Estimated by a model fitted to DFT

crystal & space group & case & method & result \\
\hline
monoclinic HfO2 & - & nearest-neighbor pair of a N atom at an interstitial site and La replacing a Hf atom & ML-predicted HSE06 & binding energy for all-neutral constituents 2.55 eV \\
wurtzite GaN & P63mc & Ga on N's site next to interstitial Ni & ML-estimated HSE06 & pair binding energy at total charge +2 0.72 eV \\
alpha-Al2O3 & - & interstitial C next to interstitial O & surrogate HSE06 & fixed-charge binding energy for C_i(-2) + O_i(-2) → C_i–O_i(-4) -0.1 eV \\
4H-SiC & - & Be_i defect as a nearest neighbour of substitutional Al on the Si site & ML-HSE06 & neutral complex dissociation energy 2.38 eV \\